Machine-learning estimates, not calculations

[ML-predicted r2SCAN+rVV10] interface between Cd (0001) and O-ended PtCoO2 (0001) (remark: this method has passed no lab check, and failed one on pairs that react): work of separation = 2.37 J m-2
[ML-predicted r2SCAN+rVV10] C2/c Pd5B2(100) on P-3m1 HfS2(0001) (remark: this method failed a lab check: work of separation): work of separation = 1.16 J m-2
[ML-predicted r2SCAN+rVV10] cubic RuAl (110) on a MAX-phase V2GaC (0001) substrate: work of separation = 5.31 J m-2
[ML-predicted r2SCAN+rVV10] tetragonal Ni2B (101) on a γ′-Cu3Al (100) substrate: work of separation = 3.66 J m-2
[ML-predicted r2SCAN+rVV10] pyrochlore Gd2Sn2O7 (110) on a ferroelectric orthorhombic HfO2 (110) substrate: work of separation = 2.01 J m-2
[ML-predicted r2SCAN+rVV10] cubic LuS (100) on an α-Ta (100) substrate: work of separation = 2.11 J m-2
[ML-predicted r2SCAN+rVV10] cubic PtAl (110) on a tetragonal PdHg (101) substrate: work of separation = 2.45 J m-2
[ML-predicted r2SCAN+rVV10] cubic LaPt2 (111) on a rhombohedral HgIn (01-12) substrate: work of separation = 2.25 J m-2